Estimates for ideal, clean interfaces

With estimated r2SCAN+rVV10, we obtain for the SrGa₄(101)/Y₅Ge₃(10-10) interface a work of separation of 2.45 J/m².

Calculations on the MgAg(100)/BAs(100) interface with estimated r2SCAN+rVV10 (remark: this method failed a lab check: work of separation) yield a work of separation of 1.97 J/m².

With estimated r2SCAN+rVV10, we obtain for the V₃S(110)/Tm(10-11) interface a work of separation of 2.69 J/m².

Calculations on P63/mmc RhTe(10-10) on F-43m CdS(100) with estimated r2SCAN+rVV10 (remark: this method failed a lab check: work of separation) yield a work of separation of 0.97 J/m².

With estimated r2SCAN+rVV10, we obtain for the HoTe(100)/LaOS(201) interface (remark: this method failed a lab check: work of separation) a work of separation of 1.17 J/m².

Calculations on the TmMg(100)/BaI₂(001) interface with estimated r2SCAN+rVV10 (remark: this method failed a lab check: work of separation) yield a work of separation of 0.78 J/m².

With estimated r2SCAN+rVV10, we obtain for Ir(111) on NbSi2(11−21) (C40 structure) (remark: this method has passed no lab check, and failed one on pairs that react) a work of separation of 5 J/m².

Calculations on the SrPd₂(100)/Cu₂ZnGeSe₄(001) interface with estimated r2SCAN+rVV10 (remark: this method failed a lab check: work of separation) yield a work of separation of 2.01 J/m².

Calculations on F-43m NiMnSb(110) on Pnma LaYO3(100) with estimated r2SCAN+rVV10 (remark: this method failed a lab check: work of separation) yield a work of separation of 1.95 J/m².

Calculations on the W₂C(010)/ScBO₃(10-11) interface with estimated r2SCAN+rVV10 (remark: this method failed a lab check: work of separation) yield a work of separation of 1.75 J/m².

With estimated r2SCAN+rVV10, we obtain for the Pa(101)/HfO₂(010) [Pbca] interface (remark: this method failed a lab check: work of separation) a work of separation of 2.84 J/m².

Calculations on a Ga(010)/Sn-terminated Zr₂SnC(0001) stack with estimated r2SCAN+rVV10 (remark: this method has passed no lab check, and failed one on pairs that react) yield a work of separation of 1.85 J/m².

Calculations on P4/mmm MnGa(001) on R-3m RbHoSe2(11-20) with estimated r2SCAN+rVV10 (remark: this method failed a lab check: work of separation) yield a work of separation of 1.39 J/m².

Calculations on P-6m2 NbN(10-10) on Ima2 Sr2In2O5(100) with estimated r2SCAN+rVV10 (remark: this method failed a lab check: work of separation) yield a work of separation of 1.68 J/m².

With estimated r2SCAN+rVV10, we obtain for Pnma Ba3GeO(010) on F-43m BN(100) a work of separation of 1.89 J/m².

Calculations on the Pt₂Ge₃(001)/KHoS₂(0001) interface with estimated r2SCAN+rVV10 (remark: this method failed a lab check: work of separation) yield a work of separation of 0.33 J/m².

Calculations on P63/mmc Nb2GaC(0001) on P-4m2 AlGaAs2(112) [zincblende (110)] with estimated r2SCAN+rVV10 (remark: this method failed a lab check: work of separation) yield a work of separation of 2.95 J/m².

With estimated r2SCAN+rVV10, we obtain for the VP(10-10)/CuGaTe₂(103) interface (remark: this method failed a lab check: work of separation) a work of separation of 0.99 J/m².

Calculations on P63/mmc NbSe2(0001) on R-3m Sb2Te2Se(0001) with estimated r2SCAN+rVV10 (remark: this method failed a lab check: work of separation) yield a work of separation of 0.32 J/m².

With estimated r2SCAN+rVV10, we obtain for the Sc₂C(01-11)/CsN₃(101) interface (remark: this method failed a lab check: work of separation) a work of separation of 1.01 J/m².

With estimated r2SCAN+rVV10, we obtain for the BaHI(001)/BP(110) interface a work of separation of 0.33 J/m².

With estimated r2SCAN+rVV10, we obtain for Imma NiFe2O4(100) [spinel (110)] on P21/m TiS3(001) a work of separation of 0.38 J/m².

With estimated r2SCAN+rVV10, we obtain for the hexagonal ZnS(10-10)/SrNb₂O₆(011) interface a work of separation of 0.78 J/m².

Calculations on the Cs₂PtC₂(11-20)/Sr₃SiO₅(110) interface with estimated r2SCAN+rVV10 yield a work of separation of 0.9 J/m².

Calculations on the In(001)/CaWO₄(101) interface with estimated r2SCAN+rVV10 (remark: this method failed a lab check: work of separation) yield a work of separation of 0.44 J/m².

With estimated r2SCAN+rVV10, we obtain for I4/mcm Mo5Si3(100) on I4/mcm Fe2B(101) a work of separation of 4.41 J/m².

Calculations on the Li(110)/NiAs(10-11) interface with estimated r2SCAN+rVV10 yield a work of separation of 2.19 J/m².

Calculations on the hexagonal NbN(10-11)/Ir₄Si₅(100) interface with estimated r2SCAN+rVV10 yield a work of separation of 3.18 J/m².

Calculations on the CaNb₂O₆(100)/ZnF₂(100) interface with estimated r2SCAN+rVV10 yield a work of separation of 0.66 J/m².

With estimated r2SCAN+rVV10, we obtain for the TaSb₂(001)/RuAl(111) interface a work of separation of 4.52 J/m².

With estimated r2SCAN+rVV10, we obtain for La(111) on PtSi(111) (MnP structure) (remark: this method has passed no lab check, and failed one on pairs that react) a work of separation of 3.11 J/m².

Calculations on a TiAl(101)/NaTaO₃(001) stack with estimated r2SCAN+rVV10 (remark: this method failed a lab check: a work of adhesion's change between two substrates) yield a work of separation of 1.83 J/m².